ML-r2SCAN with HSE06 band edges gives an ErAs contact to Si(100), with Cl segregated at the interface (remark: this method failed a lab check; 4f levels left out) an n-SBH of 0.42 eV.
ML-r2SCAN on a learned potential's paths predicts that Th migration by the vacancy mechanism in BaThO3 (Pm-3m) (charge: 1, path: the easiest) has a migration energy barrier of 3.07 eV.
ML-r2SCAN+U gives Cs3Ce3H8F4 (Pnma) a modulus of elasticity in shear of 16.8 GPa.
ML-r2SCAN+U predicts that AlNbWO6 (No. 15) has a m_h of 3.8 mₑ.
ML-r2SCAN with HSE06 band edges gives PtGe on GaN(000-1) (remark: this method failed a lab check) an n-SBH of 1.03 eV.
ML-r2SCAN predicts that TcPt2Zn (No. 10) has a ΔE_f of -0.36 eV/atom.
ML-r2SCAN gives the (1 0 6) AgAlO2 surface (No. 122) an ionization potential (IP) of 5.78 eV.
ML-r2SCAN gives NiRe on amorphous SiO2 (remark: a learned potential made the glass; this method failed a lab check) a gate electrode EWF of 4.32 eV.
ML-r2SCAN predicts that Sr2EuCu2TaO8 (No. 140) has a m_e* of 4.2 mₑ.
ML-HSE06 predicts that SrLa5F17 (No. 8) has a predicted band-gap energy of 9.03 eV.
ML-r2SCAN with HSE06's shift gives amorphous Si88Ge12 oxide (remark: a learned potential made the glass; this method failed a lab check) a predicted Tauc band gap of 6.48 eV.
ML-r2SCAN+rVV10 with HSE06 band edges predicts that the cubic Rb2Te(111)/cubic YN(100) heterointerface has a valence band offset ΔE_v (positive if lower in YN) of -0.84 eV.
ML-r2SCAN+rVV10 predicts that Bi3SbAsS7 (Amm2) has a ΔE_f of -0.32 eV/atom.
ML-HSE06 predicts that MgCdTeS (P3m1) has a predicted band-gap energy of 1.72 eV.
ML-HSE06 gives As on Ge's site in Ba2MgGe2O7 (P-421m) (remark: further charges may be stable) a (+1/0) CTL above the VBM of 3.76 eV.
an ML model of a dielectric-dependent hybrid+SOC gives the junction between K0.5Ag0.5Ta0.5Nb0.5O3 and KTaO3 on SrTiO3(001) (remark: this method failed a lab check) a valence band offset ΔE_v (positive if lower in KTaO3) of 0.59 eV.